These calculated values have been blurred a little, so none is exact.

If you need the E<sub>bind</sub> (energy cost of separating the pair) for neutral defects for the Zn<sub>Ga</sub>–Cd<sub>Ga</sub> complex in zinc-blende gallium phosphide, approximate DFT-HSE06 gives about -0.26 eV.
Question: For the Se<sub>As</sub>–In<sub>Ga</sub> complex in zinc-blende gallium arsenide (#216), what is the E<sub>bind</sub> (energy cost of separating the pair) for neutral defects in approximate DFT-HSE06? Answer: about 0.3 eV.
In the case of the Mg<sub>Si</sub>–Mg<sub>Si</sub> complex in α-quartz silica (#154) (remark: Mg_Si–Mg_Si can rearrange into a lower defect; the host may rearrange around Mg_Si(0)), the E<sub>bind</sub> (energy cost of separating the pair) for neutral defects from approximate DFT-HSE06 is 4.34 eV.
With the approximate DFT-HSE06 functional, the E<sub>bind</sub> (energy cost of separating the pair) for neutral defects for the N<sub>O</sub>–N<sub>O</sub> complex in rutile germania works out to -0.14 eV.
Question: For the Sc<sub>Hf</sub>–La<sub>Hf</sub> complex in o-hafnia (#29) (remark: the host may rearrange around La_Hf–Sc_Hf(0)), what is the E<sub>bind</sub> (energy cost of separating the pair) for neutral defects in approximate DFT-HSE06? Answer: 0.87 eV.
Approximate DFT-HSE06 predicts the E<sub>bind</sub> (energy cost of separating the pair) for neutral defects for the O<sub>i</sub>–Hf<sub>La</sub> complex in A-type lanthana (remark: a level of Hf_La(0) may be missing) to be about 2.77 eV.
The E<sub>bind</sub> (energy cost of separating the pair) for neutral defects that approximate DFT-HSE06 assigns to the Sn<sub>In</sub>–F<sub>O</sub> complex in InGaZnO<sub>4</sub> (IGZO) (#10, ordered alloy) is -0.6 eV.
Within the approximate DFT-HSE06 approximation, the E<sub>bind</sub> (energy cost of separating the pair) for neutral defects for the Mg<sub>Hf</sub>–F<sub>O</sub> complex in baddeleyite-type hafnia takes the value about 4.6 eV.
